# Output of a DFT surrogate (not calculations)

ML-r2SCAN+rVV10 run on triclinic TaV₂Se₂Si₄ [P1] finished: D(E_F) with spin-orbit interaction = 0.35 per eV per atom
ML-HSE06 hybrid DFT run on K3SeF [R3] finished: refractive index n = 1.7